tetragonal WSrLiF<sub>8</sub> (space group I-4)
functional: ML-r²SCAN+U
effective mass of a hole (m*<sub>h</sub>): 26.9 m_e

hexagonal C (space group P6<sub>3</sub>/mmc), dilute solid solution of aluminum
functional: ML-r²SCAN+rVV10
E<sub>sol</sub> relative to the pure solute element: 6.03 eV

zinc aluminum telluride (100)/TlO (010) (Cmce) interface
functional: ML-r²SCAN+rVV10
remark: this method failed a lab check
work of separation per unit area: 0.20 J m-2

triclinic C<sub>2</sub>O<sub>3</sub>F<sub>6</sub> (space group P-1), at 300 K
functional: ML-r²SCAN
κ<sub>L</sub> (isotopically pure): 1.04 W/m·K

Ba3Fe2Cu2Sn2O13 (space group R-3)
functional: ML-r²SCAN+U
predicted band gap E<sub>g</sub>: 0.66 eV

a-SiO<sub>2</sub>/a-HfO<sub>2</sub> interface with La–Sc oxide interlayer (cation ratio 50:50)
functional: ML-r²SCAN
remark: a learned potential made the glass; this method failed a lab check; the HfO2 is largely crystalline
change in threshold voltage: -0.418 V

monoclinic Os<sub>3</sub>NbK<sub>7</sub>Br<sub>2</sub>Cl<sub>2</sub>O<sub>13</sub> (space group P2)
functional: ML-r²SCAN
electronic contribution to the dielectric constant: 3.33

monoclinic ScAgKCl<sub>5</sub> (space group C2/c)
functional: ML-r²SCAN+rVV10
average electron effective mass: 2.01 m_e

CuMg2InS4 (space group Pmn21)
functional: ML-r²SCAN+rVV10
heat of formation: -1.13 eV/atom

orthorhombic Sn<sub>4</sub>Ta<sub>3</sub>Hf<sub>6</sub>C<sub>6</sub> (space group Fmmm)
functional: ML-r²SCAN
K<sub>0</sub>: 153 GPa

CdS<sub>0.5</sub>Se<sub>0.5</sub>/cadmium sulfide heterojunction, (001) orientation, at the in-plane lattice constant of GaAs
functional: ML-HSE06+SOC
remark: this method failed a lab check
ΔE<sub>c</sub> (second layer relative to the first layer): 0.04 eV

Ba<sub>0.5</sub>Sr<sub>0.5</sub>Ti<sub>0.5</sub>Ge<sub>0.5</sub>O<sub>3</sub>/potassium tantalate heterojunction, (001) orientation, at the in-plane lattice constant of KTa<sub>0.5</sub>Nb<sub>0.5</sub>O<sub>3</sub>
functional: an ML model of a dielectric-dependent hybrid+SOC
remark: this method failed a lab check
ΔE<sub>v</sub> (first layer relative to the second layer): 0.35 eV

hexagonal MnV<sub>7</sub>B<sub>16</sub> (space group P-6m2), (11-22)-oriented surface
functional: ML-r²SCAN
work function φ: 4.61 eV

SrCu2(BO3)2 (space group I-42m)
functional: ML-GW (G0W0@r²SCAN)
predicted band gap E<sub>g</sub>: 3.55 eV

monoclinic SnTiO<sub>4</sub> (space group P2/c), temperature: 300
functional: ML-r²SCAN+rVV10
κ<sub>L</sub> (avg., isotopically pure, 300 K, r2SCAN-BTE): 11.2 W/m·K

Zn2Ga8Se4S9 (space group R-3m)
functional: ML-GW (G0W0@r²SCAN)
predicted band gap E<sub>g</sub>: 2.50 eV